Machine-learning estimates, not calculations

| Formula | Case | Functional | Remark | (+5/+4) level measured from the valence band maximum [eV] |
|---|---|---|---|---|
| m-HfO2 | complex of manganese substituting for hafnium and a Si_O substitution | surrogate HSE06 | shallow levels aren't counted | 1.95 |